Calculated results with some random noise added

Crystal	Symmetry	Case	Functional	Remark	Result
wurtzite GaN	-	lithium in place of one gallium atom beside germanium on the gallium site	approximate HSE06	-	ε(+1/0) − E_V 0.56 eV
β-Ga2O3	-	single F atom replacing O adjacent to N occupying one O site	approximate HSE06	-	charge transition level (+1/0) below the conduction band minimum 2.22 eV
2H-AlN	-	first-neighbour pair formed by substitutional Zr on the Al site and Be at a site normally held by Al	approximate HSE06	-	transition level above valence band (0/-1) 5.23 eV
low quartz (SiO2)	-	C on the Si site paired with a F atom at an interstitial site	approximate HSE06	C_Si–F_i(0) can rearrange into a lower defect; C_Si–F_i can rearrange into a lower defect; F_i can rearrange into a lower defect	binding energy in the neutral charge state 1.07 eV
monoclinic HfO2	-	W on the Hf sublattice and the Sc_Hf substitutional defect on neighbouring sites	approximate HSE06	-	binding energy of the -1 complex 0.01 eV
zircon, ZrSiO4	-	single La atom replacing Zr adjacent to the N-on-O substitution	approximate HSE06	-	transition level above valence band (0/-1) 2.02 eV
SiGe, ordered as zinc blende (the real alloy is random)	-	interstitial He atoms, q = 0	approximate r2SCAN	-	migration barrier (in all three dimensions) 0.5 eV
zinc-blende GaSb	F-43m	Si_Sb-Te_Sb complex	approximate HSE06	-	binding energy (Fermi level at mid-gap) -0.31 eV
SiC	F-43m	migration of interstitial Fe, 3C, charge 0, unpaired electrons: 2	approximate HSE06	-	kinetic barrier to long-range diffusion (in all three dimensions) 2.53 eV
In0.5Ga0.5As, with In and Ga in alternate (001) planes (the real alloy is mostly random)	-	nearest-neighbor pair of a V_As vacancy and tin in place of one indium atom	approximate HSE06	-	binding energy (positive if they attract) (Fermi level at mid-gap) 0.06 eV
GaAs	F-43m	vacancy-mediated Ca_Ga (V_Ga partner), q = -4, zinc-blende	approximate r2SCAN	The guest and the vacancy have formal charges of one sign, so they may repel, and be kept together only by the definition; The r2SCAN search in 216 sites also met a path whose top is at only about 1.9 eV; The lowest form's or the saddle's largest moves, in the smaller cell and then in HSE06, add up to over 0.8 Å, so HSE06's value is less sure	migration barrier (in all three dimensions) 2.53 eV
α-Al2O3	-	Ga_Al substitutional defect directly beside the C_Al substitutional defect	approximate HSE06	C_Al–Ga_Al(-1) has rearranged away from the named sites	association energy for C_Al(-1) + Ga_Al(0) → C_Al–Ga_Al(-1) 0.42 eV
zinc-blende ZnS	F-43m	interstitial H atom in the first coordination shell of a single Na atom replacing Zn	approximate HSE06	-	ε(0/-2) above the valence band maximum 2.76 eV
SnO	P4/nmm	C_int with charge -2, tetragonal	approximate r2SCAN	In r2SCAN a form with the displaced host atom further from the guest, or the host further rearranged, lies up to 0.8 eV below the lowest compact form	long-range migration barrier (within the (0 0 1) plane) 1.43 eV
MgO	-	Ni_Mg–V_Mg pair, q = -2, rock-salt, unpaired electrons: 2	approximate r2SCAN	-	migration energy (in all three dimensions) 2.29 eV
hexagonal La2O3	P-3m1	nearest-neighbor pair of an extra, interstitial H atom and Si at a La site	approximate HSE06	-	transition level above valence band (+2/0) 3.36 eV
cubic Y2O3	Ia-3	Si atom occupying an Y site paired with a H_i interstitial	approximate HSE06	Si_Y–H_i(-2) has rearranged away from the named sites	binding energy (positive if they attract) (Si_Y(-1) + H_i(-1) → Si_Y–H_i(-2)) -0.01 eV
SnO2	P42/mnm	Mn migration by the interstitial mechanism, rutile, charge +2, unpaired electrons: 5	approximate HSE06	-	migration barrier (along [0 0 1]) 0.19 eV
Mo	Im-3m	Au_Mo-V_Mo pair, bcc	approximate r2SCAN	-	migration barrier (in all three dimensions) 1.52 eV
wurtzite ZnO	-	Ag atom occupying a Zn site next to Na on the Zn site	approximate HSE06	a level of Na_Zn may be missing	binding energy with the Fermi level at the valence band's top 0.34 eV
crystalline InGaZnO4, with Ga and Zn ordered in rows	-	F on the O site next to substitutional W on the In sublattice	approximate HSE06	F_O–W_In(+4) may not be converged; W_In(+3) may not be converged	binding energy of the pair in charge state +4 -0.5 eV
monoclinic ZrO2	-	one Nb atom in place of a host Zr atom next to the O monovacancy	approximate HSE06	-	neutral binding energy 0.68 eV
3C-GaP	-	nearest-neighbor pair of substitutional O on the P sublattice and O substituting for P	approximate HSE06	-	equilibrium binding energy at the valence band's top -0.04 eV
YOF	R-3m	interstitially diffusing C carrying total charge +4, rhombohedral	approximate r2SCAN	In r2SCAN a form with the displaced host atom further from the guest, or the host further rearranged, lies up to 0.2 eV below the lowest compact form; In r2SCAN the search met a form with two or more host atoms on other elements' sites, 1.8 eV under the path's top	rate-limiting migration barrier (within the (0 0 1) plane) 1.14 eV